Estimates, from a fitted model

For each compound: ML-estimated Young's modulus [gigapascals]; ML-estimated average atomic volume [Å³]; ML-estimated incompressibility [GPa]; ML-estimated formation energy [eV/atom]; ML-estimated melting temperature [kelvin]
Pt0.8Rh0.2: 200, 14.79, 265, 0.03, 1800
Ca8AsO2F17: 91, 13.30, 78, -3.80, 1400
NbP₂: 280, 15.59, 181, -0.77, 1900
Os2P5: 346, 14.94, 208, -0.58, 1900
N₃Nb₃S₇Ti₇: 234, 14.00, 157, -1.48, 2100
V₂P₀.₁As₀.₉C: 294, 11.81, 208, -0.58, 2100
Nb9Ga2C10: 388, 11.46, 251, -0.56, 2400
K₁₁Sb₁₀ (Immm): 20.5, 38.2, 16.2, -0.45, 870
Cd₃Ni₂O₁₉Te₄W₃: 90, 13.75, 68, -1.53, 1200
BaFe₂Ho₂O₇: 186, 12.90, 153, -2.94, 2000
Y₀.₉Zr₀.₁: 61, 31.9, 43.1, -0.09, 1500
Ti3Si0.21Ge0.79C2: 317, 12.21, 182, -0.90, 2500
CuSi (Pm-3m): 127, 13.34, 115, 0.05, 860
Tb0.85Nd0.15: 51, 32.0, 37.7, -0.05, 1400
Ta0.86V0.14C: 515, 10.81, 338, -0.70, 3500
Hf₀.₂₉Zr₀.₇₁B₂ (P6/mmm): 526, 10.08, 240, -1.08, 3500
La₂Sn₃Ti₅: 99, 22.8, 82, -0.53, 1800
Ta₀.₅₄Fe₀.₃Al₀.₁₅₅₂Co₀.₀₀₄₈: 248, 15.20, 218, -0.22, 1900
La₀.₀₁Sc₀.₉₉Ga₃: 96, 17.19, 82, -0.54, 1200
Mo0.89V0.11: 317, 15.29, 254, -0.06, 2600
Nd0.16Nb0.84B2: 485, 9.75, 250, -0.73, 3100
Mn₀.₉₅Co₀.₀₅O₀.₉₁ (Fm-3m): 143, 11.12, 149, -1.96, 2000
Ti₃Si₀.₅₄Ge₀.₄₆C₂: 319, 12.10, 172, -0.90, 2400
Mo₀.₆₁Nb₀.₃₉C: 477, 10.67, 322, -0.37, 2800